Estimates, from a fitted model

# ML-estimated lattice constant a [nm]; ML-estimated linear thermal expansion coefficient [10⁻⁶/K]; ML-estimated Youngs modulus [GPa]; ML-estimated modulus of rigidity [gigapascals]; ML-estimated modulus of compression [gigapascals]
FePrKC6N6 (P-31c, No. 163), 0.846 11.6 35 14 30
AlCs3O3 (P213, No. 198), 0.947 22.0 37 14 37
MnTbGe (P-62m, No. 189), 0.5454 13.0 130 54 90
Ir3Sn2Ta2 (R3m, No. 160), 0.743 7.4 190 69 210
Fm-3m Li2MoCl6, 0.758 28.3 29 11 22
NbKGe3O9 (P-6c2, No. 188), 0.704 5.4 90 35 64
NiSr2O2Br2 (I4/mmm, No. 139), 0.3958 19.3 71 28 49
NaK5S4Br2O12 (P4/mnc, No. 128), 0.811 34.7 31 13 25
TiRbCl3 (P63cm, No. 185), 0.852 27.6 26 10 20
Sc2NaSbO6 (R3c, No. 161), 0.5642 9.6 190 76 140
R-3 MnSn0.96Ti0.04B2O6, 0.4990 7.2 180 71 150
I4132 Ce3SbBr3, 1.149 19.1 49 19 37
Re3Te7Cl7 (P31c, No. 159), 1.007 19.1 32 13 24
Rh4CaP12 (Im-3, No. 204), 0.845 7.8 210 90 160
I41md CeAlAu, 0.706 13.0 90 32 80
Ru3Pr3Sb7 (P63/m, No. 176), 0.783 12.0 110 42 90
Ce3Si5 (P-62m, No. 189), 0.678 12.5 120 49 80
IrNdPO (P4/nmm, No. 129), 0.4024 9.8 160 62 140
Sn2Co0.5Ni2.5S2 (R-3m, No. 166), 0.5941 14.6 120 45 100
Ni0.2Au0.8 (Fm-3m, No. 225), 0.4801 14.6 100 36 170
Dy1.94La0.06Zr2O7 (Fd-3m, No. 227), 1.030 8.7 230 90 170
CeW0.02Mo15.98O44 (R-3, No. 148), 1.085 10.9 65 27 43
SrFe1.36Co0.64As2 (I4/mmm, No. 139), 0.3965 15.3 90 36 63
Ru2CeP2 (I4/mmm, No. 139), 0.3965 12.3 210 80 120
P6/mmm YFeRh4, 0.5356 9.3 190 69 180
Ca0.29Mg0.71O (Fm-3m, No. 225), 0.4229 11.6 250 110 140
Ag2P (P4/nmm, No. 129), 0.5291 18.8 76 29 80
P63/mmc Os2Ag5, 0.3400 11.8 150 53 160
AlNi2SbO6 (R3, No. 146), 0.5114 8.7 260 100 200
Al5Sc3O12 (Ia-3d, No. 230), 1.134 7.5 290 110 200
GaNiZr (P63/mmc, No. 194), 0.651 10.7 200 78 150
Ca0.9Sr0.1Ni1.97As2 (I4/mmm, No. 139), 0.4121 17.8 100 41 76